crystal & space group & case & functional & remark & result \\
\hline
amorphous 39.3Bi$_{2}$O$_{3}$–31.6B$_{2}$O$_{3}$–29.1HfO$_{2}$ (mol%) & - & - & ML-r2SCAN+rVV10 & a learned potential made the glass & Young's modulus 58 GPa \\
Ga2Fe3Si4Ni3 & P63mc & - & ML-r2SCAN meta-GGA & - & mean linear thermal expansion at 300 K 11 ppm/K \\
amorphous 68.2SrO–13.6Ta$_{2}$O$_{5}$–18.2SiO$_{2}$ (mol%) & - & - & ML-r2SCAN meta-GGA & a learned potential made the glass & formation energy -3.2 eV/atom \\
SrCa3VNi4As3 & P-6m2 & - & ML-r2SCAN meta-GGA & - & resistivity at 300 K 47 μΩ cm \\
Ag$_{2}$BaGeS$_{4}$ & P3$_{1}$21, no. 152 & - & ML-HSE06 hybrid DFT & - & estimated band gap 2.3 eV \\
amorphous Si$_{53}$Ga$_{22}$Sc$_{25}$ & - & - & ML-r2SCAN with HSE06's shift & a learned potential made the glass; this method failed a lab check & estimated Tauc gap 2.0 eV \\
Li2P2S6 & C2/m & interstitial H & ML-r2SCAN+rVV10 with HSE06 band edges & further charges may be stable & transition level above valence band (+1/0) 1.7 eV \\
samarium stannate & P1, no. 1 & - & ML-r2SCAN meta-GGA & - & mean lattice thermal conductivity with one isotope of each element at 300 K by the Boltzmann equation in r2SCAN 3 W/(m K) \\
hafnium & P6$_{3}$/mmc, no. 194 & dilute Rh impurity & ML-r2SCAN meta-GGA & - & heat of solution from its element -0.2 eV \\
amorphous As74Ta26 oxynitride with 40% N & - & - & an ML model of a learned potential & - & density 5.2 g/cm³ \\
Pt3(SeO3)2Cl2 & C2/m & - & ML-r2SCAN+rVV10 & without LO-TO splitting & top optical phonon 853 cm⁻¹ \\
RhBa$_{3}$ & Pnma, no. 62 & - & ML-r2SCAN meta-GGA & - & energy of formation -0.2 eV per atom \\